Estimates, from a fitted model

# ML-estimated linear thermal expansion coefficient [10⁻⁶/K]; ML-estimated melting temperature T_m [K]; ML-estimated Young's modulus [GPa]; ML-estimated volume per atom [Å^3]
LaV0.13Mg0.87O3 = 11 2107 200 12.10
CCr2O4 = 8 1699 160 10.37
Mg13Te (space group Fm-3c, No. 226) = 23 915 52 23.8
In0.9Fe0.1P = 7.5 1174 80 23.8
MgO4SiZn = 6.0 1796 140 11.31
HoNi6Sn6 = 13 1392 150 17.24
SiZn2 = 14 991 130 17.36
Nb4Si5W2 = 7.6 2428 330 15.01